Estimates for ideal, clean interfaces

{"formula": "cubic Fe3O4(100)/cubic ZnGa2O4(100)", "xc": "estimated r2SCAN+rVV10", "remark": "this method failed a lab check: work of separation", "work of separation [J/m^2]": 2.44}
{"formula": "tetragonal CoPt(101)/cubic Li2Se(111)", "xc": "estimated r2SCAN+rVV10", "remark": "this method failed a lab check: work of separation", "work of separation [J/m^2]": 0.82}
{"formula": "Pbcn Mo2C(101) on I4/mmm Hf3Te2(001)", "xc": "estimated r2SCAN+rVV10", "work of separation [J/m^2]": 1.47}
{"formula": "Pb(111) on MoN(0001) (δ-MoN structure)", "xc": "estimated r2SCAN+rVV10", "remark": "this method has passed no lab check, and failed one on pairs that react", "work of separation [J/m^2]": 1.38}
{"formula": "cubic Rb2Te(111)/tetragonal MgSiAs2(100)", "xc": "estimated r2SCAN+rVV10", "work of separation [J/m^2]": 0.76}
{"formula": "hexagonal NiAs(10-10)/cubic InTe(110)", "xc": "estimated r2SCAN+rVV10", "work of separation [J/m^2]": 0.81}
{"formula": "F-43m ScAuSn(110) on P-43m Cu3NbS4(110)", "xc": "estimated r2SCAN+rVV10", "work of separation [J/m^2]": 1.41}
{"formula": "hexagonal MoP(10-11)/trigonal MgO2H2(0001)", "xc": "estimated r2SCAN+rVV10", "remark": "this method failed a lab check: work of separation", "work of separation [J/m^2]": 0.52}
{"formula": "orthorhombic CuSe2(010)/tetragonal ZrO2(001)", "xc": "estimated r2SCAN+rVV10", "remark": "this method failed a lab check: work of separation", "work of separation [J/m^2]": 0.32}
{"formula": "I4/mcm Co2B(101) on Ccce AuSn4(010)", "xc": "estimated r2SCAN+rVV10", "work of separation [J/m^2]": 2.66}
{"formula": "Cd(0001)/graphite-type C(0001)", "xc": "estimated r2SCAN+rVV10", "remark": "this method failed its lab check", "work of separation [J/m^2]": 0.36}
{"formula": "Cmcm YGe(001) on Pnma TiB(001)", "xc": "estimated r2SCAN+rVV10", "work of separation [J/m^2]": 2.59}
{"formula": "cubic Ag2O(110)/trigonal La2O2S(01-11)", "xc": "estimated r2SCAN+rVV10", "work of separation [J/m^2]": 1.36}
{"formula": "P-421c Pd4S(110) on Fm-3m Ir(100)", "xc": "estimated r2SCAN+rVV10", "work of separation [J/m^2]": 4.58}
{"formula": "monoclinic GdTaO4(001)/tetragonal HfO2(100)", "xc": "estimated r2SCAN+rVV10", "work of separation [J/m^2]": 1.79}
{"formula": "TiO2(112) (I4_1/amd)/tetragonal AgAuF4(100)", "xc": "estimated r2SCAN+rVV10", "work of separation [J/m^2]": 0.64}
{"formula": "tetragonal Ta4N5(001)/hexagonal Be(10-10)", "xc": "estimated r2SCAN+rVV10", "work of separation [J/m^2]": 3.14}
{"formula": "cubic Cr(110)/trigonal Ge3N4(10-10)", "xc": "estimated r2SCAN+rVV10", "remark": "this method failed a lab check: work of separation", "work of separation [J/m^2]": 4.01}
{"formula": "P3221 SiO2(10-10) on R-3m AgScO2(11-20)", "xc": "estimated r2SCAN+rVV10", "work of separation [J/m^2]": 2.67}
{"formula": "tetragonal Mo2N(001)/monoclinic Li3TaO4(001)", "xc": "estimated r2SCAN+rVV10", "remark": "this method failed a lab check: work of separation", "work of separation [J/m^2]": 2.74}
{"formula": "tetragonal VNi3(001)/cubic AlP(100)", "xc": "estimated r2SCAN+rVV10", "remark": "this method failed a lab check: work of separation", "work of separation [J/m^2]": 3.53}
{"formula": "tetragonal Hf3Si2(110)/tetragonal AlInAs2(100) [zincblende (110)]", "xc": "estimated r2SCAN+rVV10", "remark": "this method failed a lab check: work of separation", "work of separation [J/m^2]": 2.59}
{"formula": "rhombohedral Sb2Te3(0001)/tetragonal CaCrO4(100)", "xc": "estimated r2SCAN+rVV10", "work of separation [J/m^2]": 0.32}
{"formula": "orthorhombic SrRuO3(010)/orthorhombic Sr2Ta2O7(010)", "xc": "estimated r2SCAN+rVV10", "remark": "this method failed a lab check: work of separation", "work of separation [J/m^2]": 1.43}